Please note that all values here are machine-learned estimates of the indicated method's results, not actual calculations or measurements. Some random noise has been added.

Question: For a single Zr interstitial held at a vacancy decorated with two Zn on adjacent substitutional sites in Si (Fd-3m), what is the incremental binding energy (separate cluster and interstitial minus the combined complex, all neutral) in estimated HSE06? Answer: 3.2 eV.
The solute segregation energy (energy with the dopant at its preferred interface site less that with it in the semiconductor) that estimated r2SCAN assigns to Al on a host lattice site at the plane of contact between Mo3Ge and Ge(110) (remark: an idealized interface) is -0.1 eV.
For the pairing energy (isolated neutral defects minus neutral pair, positive if bound) for Ta occupying one Mo site next to an extra Mn atom on the monolayer in monolayer MoS2, the estimated HSE06 value is about 2.5 eV.
For the solute segregation energy (energy with the dopant at its preferred interface site less that with it in the semiconductor) for B on a host lattice site at an interface site in the amorphous Al0.6Nd0.4O1.5/Si(001) stack (remark: an idealized interface; a learned potential made the glass), the estimated r2SCAN value is -0.46 eV.
In estimated r2SCAN, the relaxed separation work (lower of the values for leaving the impurity on the film or on the substrate) associated with the interface between Ta(110) and tetragonal zirconia-type ZrO2(001) containing 11.6 S atoms per square nanometre (remark: not checked against measurements) is 0.1 J/m2.
In the estimated r2SCAN description of an interstitial F atom sitting between the Hf4CuSi4 film and the Si(001) surface (remark: an idealized interface), the segregation energy (final minus initial energy as the dopant leaves the semiconductor interior for the best interface site) is about -1.9 eV.
Here the relaxed adhesion energy (work per area to split the interface, minimized over which surface keeps the impurity) for Co(0001) on WO3(001) (monoclinic tungsten trioxide structure) with F at a coverage of 0.19 ML trapped beneath the film (remark: this method failed a lab check: a work of adhesion's change between two substrates) is given by estimated r2SCAN+rVV10 as 1.4 J/m2.
The estimated r2SCAN functional places the bulk-to-interface transfer energy (dopant energy at the best interface site minus that in the semiconductor) for the amorphous Al2Hf2O7/Si(001) heterointerface hosting one F atom in an interstitial position (remark: an idealized interface; a learned potential made the glass) at -1.7 eV.
For reference, the estimated HSE06 pair stabilization energy (energy saved by combining two neutral defects into a neutral complex) for the 1NN complex of the Ni_Ge substitutional defect with an extra Al atom between lattice sites in SiGe, ordered as zinc blende (the real alloy is random) is 2.31 eV.
The estimated HSE06 number for the pair binding energy of the Zr_i defect and one Se atom in place of a host Si atom side by side in Si (Fd-3m) (remark: all defects neutral) is 1.2 eV.
